Machine-learning estimates, not calculations

According to surrogate r2SCAN+rVV10, the Tc (10-11)/rhombohedral Ga<sub>2</sub>O<sub>3</sub> (01-12) interface (remark: this method failed a lab check: work of separation) has a work of separation of 2.38 J/m².

According to surrogate r2SCAN+rVV10, the NbC (100)/LaGa<sub>2</sub> (10-12) interface has a work of separation of 1.69 J/m².

According to surrogate r2SCAN+rVV10, the FeAl<sub>3</sub>Si<sub>2</sub> (001)/BaAg<sub>5</sub> (10-10) interface has a work of separation of 2.37 J/m².

According to surrogate r2SCAN+rVV10, the SnS<sub>2</sub> (0001)/Ba<sub>2</sub>PbO<sub>4</sub> (001) interface has a work of separation of 0.42 J/m².

At the surrogate r2SCAN+rVV10 level, the Ti (10-10)/Ti<sub>3</sub>O (0001) interface shows a work of separation of 4.34 J/m².

At the surrogate r2SCAN+rVV10 level, I4/mmm MoSi2(110) on P63/mcm Sc5Si3(0001) shows a work of separation of 2.97 J/m².

According to surrogate r2SCAN+rVV10, R-3m RbHoS2(10-14) on F-43m InSb(111)A has a work of separation of 0.6 J/m².

According to surrogate r2SCAN+rVV10, the SrO (100)/rhombohedral LaAlO<sub>3</sub> (10-14) interface has a work of separation of 0.92 J/m².